Task: estimate the ML-DFT-r2SCAN result for Na2Zn(MnO4)2·2H2O (P-1) (at 300 K).
Answer: lattice thermal conductivity κl in the absence of isotopic disorder 1.83 W/(m·K)